A fitted model's guesses for materials that may not exist

C9H9NO2 (P-1), (1-10) surface, from the bulk band edges
functional: ML-HSE06
ionization energy: 5.92 eV

RbMnO2(010) surface (P-1, No. 2), from the bulk band edges
functional: ML-r2SCAN+U
ionization energy: 2.75 eV

Mg3MnO4(001) surface (Pmmm, No. 47), from the bulk band edges
functional: ML-r2SCAN+U
ionization energy: 3.91 eV

YCu2ScS4(10-2) surface (P2/m, No. 10), from the bulk band edges
functional: ML-r2SCAN+rVV10
ionization energy: 5.21 eV

RbGdSe2(0001) surface (R-3m, No. 166), from the bulk band edges
functional: ML-r2SCAN+rVV10
ionization energy: 1.83 eV

orthorhombic La2TiO5(210) surface, from the bulk band edges
functional: ML-HSE06
ionization energy: 6.76 eV

PuTaS3(0001) surface (R3, No. 146), from the bulk band edges
functional: ML-HSE06
ionization energy: 4.61 eV

RbMgAlSb2 (C2/m), (20-1) surface, from the bulk band edges
functional: ML-r2SCAN+rVV10
ionization energy: 3.34 eV

MgZnSnSe4 (I-4), (001) surface, from the bulk band edges
functional: ML-r2SCAN+rVV10
ionization energy: 6.07 eV

NiMnO2F2(001) surface (Cmmm, No. 65), from the bulk band edges
functional: ML-r2SCAN+U+rVV10
ionization energy: 7.53 eV

Rb2CrF5(101) surface (Pnma, No. 62), from the bulk band edges
functional: ML-r2SCAN+U
ionization energy: 5.54 eV

CaBr2·H2O (Pnma), (100) surface, from the bulk band edges
functional: ML-HSE06
ionization energy: 7.57 eV

Cu2Te2O5Br2(120) surface (P-4, No. 81), from the bulk band edges
functional: ML-r²SCAN
ionization energy: 6.40 eV

olivine-type Ca2SiS4(101) surface, from the bulk band edges
functional: ML-r2SCAN+rVV10
ionization energy: 6.08 eV

MgAlBO4(20-3) surface (Cm, No. 8), from the bulk band edges
functional: ML-r2SCAN+U
ionization energy: 7.28 eV

Ag2CdGeTe4(102) surface (I-42m, No. 121), from the bulk band edges
functional: ML-HSE06
ionization energy: 5.51 eV

KAlF4(100) surface (P4/mbm, No. 127), from the bulk band edges
functional: ML-r²SCAN
ionization energy: 8.30 eV

K2Zn2HfSeS4(11-1) surface (C2/c, No. 15), from the bulk band edges
functional: ML-r2SCAN+rVV10
ionization energy: 4.82 eV

CdBe2Te3 (Cc), (110) surface, from the bulk band edges
functional: ML-r2SCAN+rVV10
ionization energy: 5.40 eV

LiBaPS4 (Pnma), (102) surface, from the bulk band edges
functional: ML-HSE06
ionization energy: 5.83 eV

LaSc3O6(001) surface (P2_1/m, No. 11), from the bulk band edges
functional: ML-HSE06
ionization energy: 6.11 eV

Au2SiSe2S (Cmc21), (100) surface, from the bulk band edges
functional: ML-HSE06
ionization energy: 5.84 eV

Ba2LaInSe5(010) surface (Cmc2_1, No. 36), from the bulk band edges
functional: ML-r2SCAN+rVV10
ionization energy: 6.03 eV

La3CuSiS7 (P63), (10-10) surface, from the bulk band edges
functional: ML-HSE06
ionization energy: 5.98 eV